ML estimates (not first-principles results):

We ran ML-r²SCAN+rVV10 on silicon monoselenide [No. 14] and found that its estimated direct gap Eg^dir is 0.51 eV.
When Al4AsBa3P2Sb3 [No. 12] is calculated with ML-r²SCAN+rVV10, the estimated direct gap Eg^dir is 0.87 eV.
When Mg5N2Te2 [No. 55] is calculated with ML-r²SCAN+U, the estimated direct gap Eg^dir is 2.04 eV.
When Br12CaK2La2Mg [No. 163] is calculated with ML-r²SCAN+rVV10, the estimated direct gap Eg^dir is 4.37 eV.